Estimates, from a fitted model

For each compound: ML-estimated Vickers hardness [HV]; ML-estimated Debye θ [K]; ML-estimated total thermal conductivity [W/(cm K)]
Sr₃GeO₅ is 605, 384, 0.0219
Fe₀.₉₇Sb₁.₉₉As₀.₀₀₄P₀.₀₁₆O₄ is 266, 262, 0.0233
AlVO₄ is 1073, 645, 0.0445
PtSi2 is 1047, 361, 0.301
Rb₂NiCl₃.₇₅F₀.₂₅ is 86, 187, 0.0095
B₂NiTi is 2171, 809, 0.277
Dy5Ru2Pt6 is 583, 230, 0.080
SnMg₃Zr₃ is 463, 314, 0.066
AgScEuS₃ is 222, 270, 0.0110
Yb₀.₀₁₈Er₀.₀₀₂MgSiN₂O₀.₀₃ is 1697, 866, 0.185
Cu₃Co₈Si₅ (Pm-3m) is 801, 488, 0.325
AuPt4 is 127, 223, 0.478
Si2P2O is 787, 448, 0.112
Sr0.25Bi0.75Sb4Cu2 is 334, 204, 0.0417
F₃N (Cmmm) is 56, 141, 0.0216
Fe₀.₈Zn₀.₂CoNi is 215, 419, 0.80
Pt₅Ga₈ is 647, 263, 0.394
CeCu₂.₁₄Ir₀.₀₆Ge₂ is 401, 313, 0.144
NdMo6S8 (R-3) is 509, 332, 0.0201
Ni₃₄Cu₉Fe₁₉Cr₁₉Al₁₉ is 335, 408, 0.120
Sn₄NbTaZrHf (Fm-3m) is 397, 243, 0.110
Ti₀.₃Ta₀.₇C is 2878, 661, 0.433
ZrSi₂In is 558, 419, 0.351
CW0.04Zr0.96 is 2631, 686, 0.289
CeMgSbO is 505, 282, 0.0275
HfSbPd is 354, 209, 0.057
Ti₀.₄₆Al₀.₅₄N is 2638, 922, 0.295
Ga₄Ta₃ is 746, 338, 0.125
La7Cu3 is 141, 160, 0.0399
V₁₂Zr₃Ca₂N₁₆ is 1725, 686, 0.074
YCu₈.₆Ga₃.₄ is 650, 349, 0.359
Ta₂AlC₀.₉N₀.₁ is 496, 422, 0.323